Estimates, from a fitted model

For each compound: ML-estimated melting temperature T_m [K]; ML-estimated linear thermal expansion coefficient [10⁻⁶/K]; ML-estimated formation enthalpy [eV atom⁻¹]; ML-estimated mean atomic volume [Å^3]
OsGe: 1794, 8.5, -0.11, 14.63
Ag3YO4: 1347, 12.6, -1.34, 13.65
BaRbICl2: 958, 33.3, -2.42, 38.0
Zn(IO4)2: 660, 22.1, -0.44, 14.07
Ir5Ge7: 1503, 10.1, -0.33, 16.06
Rb2SeBr6: 875, 40.7, -1.03, 32.4
BaSrMg2Cu2Sb4: 1289, 16.7, -0.67, 27.0
Cr5Ge3: 1447, 17.4, -0.12, 13.34